These calculated values have been blurred a little, so none is exact

Within approximate hybrid DFT (HSE06), the Ba–N complex (Ba_Hf–N_O) in baddeleyite-type HfO2 is found to have a transition level (2+/−) below Ec of 3.86 eV.